These calculated values have been blurred a little, so none is exact

crystal  space group  system  theory  remark  result
4H-SiC  -  C_Si substitutional defect directly beside one B atom in place of a host Si atom  approximate HSE06  -  pair binding energy (B_Si(-1) + C_Si(0) → B_Si–C_Si(-1)) 0.35 eV
rhombohedral LiTaO3  -  S interstitial in the -2 charge state  approximate HSE06  In r2SCAN a form with the displaced host atom further from the guest, or the host further rearranged, lies up to 0.3 eV below the lowest compact form; The lowest form's or the saddle's largest moves, in the smaller cell and then in HSE06, add up to over 0.8 Å, so HSE06's value is less sure  energy barrier for diffusion (excluding formation) (along [1 -1 -1]) 0.56 eV
alpha-Al2O3  R-3c  C on O's site next to Y on Al's site  approximate HSE06  the host may rearrange around C_O–Y_Al(+2)  binding energy for C_O(+2) + Y_Al(0) → C_O–Y_Al(+2) 0.7 eV
HfZrO4  Pc  substitutional yttrium on the zirconium sublattice beside a strontium atom occupying a hafnium site, an ordered alloy  approximate HSE06  the host may rearrange around Sr_Hf–Y_Zr(+1); the host may rearrange around Sr_Hf–Y_Zr(0)  transition level for +1/0 relative to the VBM 0.38 eV
GeO2  -  +3 state of Cr on interstitial sites, α-quartz, unpaired electrons: 3  approximate r2SCAN  -  rate-limiting migration barrier (along [0 0 1]) 0.72 eV
monoclinic HfO2  P21/c  Mg on the Hf site  approximate HSE06  -  0/-2 thermodynamic level below the CBM 4.44 eV
β-Ga2O3  -  Si at a site normally held by Ga as a nearest neighbour of Li on the Ga sublattice  approximate HSE06  -  E(+1/0) − E_VBM 1.03 eV
A-La2O3  -  vacancy left by a missing La atom in the first coordination shell of Sr on the La sublattice  approximate HSE06  the host may rearrange around Sr_La–v_La(-2); the host may rearrange around v_La(-1)  charge-conserving binding energy for Sr_La(-1) + v_La(-1) → Sr_La–v_La(-2) 0.15 eV
wurtzite AlN  P63mc  C on N's site  approximate HSE06  C_N(+5) may not be converged; C_N(+4) may not be converged  thermodynamic +5/+4 level above the valence band -0.24 eV
Ge-I  -  As substituting for Ge paired with a vacant Ge site  approximate HSE06  -  energy lowering upon pairing, As_Ge(+1) + v_Ge(-2) → As_Ge–v_Ge(-1) 0.96 eV
silicon  -  complex of substitutional tellurium on the silicon sublattice and a hydrogen atom at an interstitial site  approximate HSE06  -  neutral complex dissociation energy 1.63 eV
wurtzite GaN  P63mc  Mn replacing a Ga atom paired with P on the N site  approximate HSE06  -  +1/0 thermodynamic level (from VBM) 1.11 eV
α-quartz SiO2  -  diffusing H interstitials in charge state -1  approximate r2SCAN  -  migration barrier (along [0 0 1]) 0.31 eV
In0.5Ga0.5As, with In and Ga in alternate (001) planes (the real alloy is mostly random)  -  single C atom replacing As with Te occupying one As site as its nearest neighbour  approximate HSE06  -  binding energy, neutral complex from neutral partners 1.21 eV
Si3N4  P63/m  interstitial Ag diffusion, β-phase, charge 0, unpaired electrons: 1  approximate r2SCAN  -  migration barrier (along [0 0 1]) 0.05 eV
cubic BN  -  Be substituting for B next to Mg replacing a B atom  approximate HSE06  -  binding energy (positive if they attract) (Be_B(-1) + Mg_B(+1) → Be_B–Mg_B(0)) 0.67 eV
YOF  R-3m  interstitial tin diffusion, rhombohedral, charge +4  approximate HSE06  The r2SCAN search in the smaller supercell gave a path whose top lies 0.7 eV above this path's highest saddle in that same cell; In r2SCAN a form with the displaced host atom further from the guest, or the host further rearranged, lies up to 0.1 eV below the lowest compact form; In r2SCAN the search met a form with two or more host atoms on other elements' sites, 3.7 eV under the path's top; The r2SCAN search in 96 sites also met a path whose top is at only about 2.3 eV; The lowest form's or the saddle's largest moves, in the smaller cell and then in HSE06, add up to over 0.8 Å, so HSE06's value is less sure  activation energy for migration (within the (0 0 1) plane) 2.89 eV
wurtzite BeO  -  complex of a Li_Be substitution and Li at a Be site  approximate HSE06  -  energy released by the reaction Li_Be(0) + Li_Be(+1) → Li_Be–Li_Be(+1) 0.17 eV
rutile SnO2  P42/mnm  Ga on Sn's site next to Ga on Sn's site  approximate HSE06  -  complex binding energy for total charge 0 0.16 eV
monoclinic ZrO2  P21/c  vacancy of O next to a vacancy of Zr  approximate HSE06  v_Zr can rearrange into a lower defect  binding energy (positive if they attract) (v_O(+1) + v_Zr(-4) → v_O–v_Zr(-3)) 1.97 eV
2H-WS2  P63/mmc  C_S-N_S pair  approximate HSE06  C_S–N_S(-2) has its parts in two layers  Fermi-level-dependent binding energy at the conduction band's bottom -0.1 eV
Ag  Fm-3m  Al substituting Ag and migrating via a Ag vacancy, fcc  approximate r2SCAN  -  migration barrier (in all three dimensions) 0.27 eV